Surrogate-model predictions

surrogate HSE06 run on SnO2 [P42/mnm], interstitial Co, q = +1, rutile finished: rate-limiting migration barrier = 0.44 eV
ML-predicted r2SCAN run on zinc-blende GaP, Si interstitial carrying total charge +2 finished: migration barrier = 1.16 eV
estimated r2SCAN run on CaF2, interstitial As atom [+3], fluorite-type finished: migration barrier = 1.89 eV
ML-HSE06 run on zinc-blende CdTe, N_Te–V_Te pair in the +3 charge state finished: migration barrier = 1.3 eV